Estimates for ideal, clean interfaces

crystal	functional	remark	work of separation [J/m²]
SnO2(101)/AgScO2(0001) interface	ML-estimated r²SCAN+rVV10	-	1.15
Pm-3m SmRh(100) on Fm-3m VN(100)	ML-estimated r²SCAN+rVV10	-	2.85
W5Si3(100)/LiC(101) interface	ML-estimated r²SCAN+rVV10	this method failed a lab check: work of separation	1.46
Pm-3n Nb3Pt(111) on Fm-3m Cs2PtCl6(111)	ML-estimated r²SCAN+rVV10	this method failed a lab check: work of separation	1.69
Ti3Al(0001)/Hf(0001) interface	ML-estimated r²SCAN+rVV10	-	4.09
I41/amd Mo2N(001) on Pm-3m YPt3(100)	ML-estimated r²SCAN+rVV10	-	4.14
AgBr(100)/InGaO3(11-20) interface	ML-estimated r²SCAN+rVV10	-	0.99
W2C(010)/ScB2(11-20) interface	ML-estimated r²SCAN+rVV10	-	4.82
Cmcm Hf3AlN(001) on Fd-3m C(111)	ML-estimated r²SCAN+rVV10	this method failed a lab check: work of separation	5.46
Pnma GdGaO3(100) on R-3m CaCN2(01-12)	ML-estimated r²SCAN+rVV10	-	1.5
Hf(10-10)/CsAu(110) interface	ML-estimated r²SCAN+rVV10	this method failed a lab check: work of separation	1.56
RhSi(001) covered by Pb(111)	ML-estimated r²SCAN+rVV10	this method has passed no lab check, and failed one on pairs that react	1.45
Li(110)/FeNi3(111) interface	ML-estimated r²SCAN+rVV10	-	2.31
Fm-3m TiN(100) on Pm-3m PrCd(100)	ML-estimated r²SCAN+rVV10	-	1.58
IrGe(101)/Sc2Si2O7(010) interface	ML-estimated r²SCAN+rVV10	this method failed a lab check: work of separation	1.18
YPd3(110)/Hf3AlN(001) interface	ML-estimated r²SCAN+rVV10	-	4.08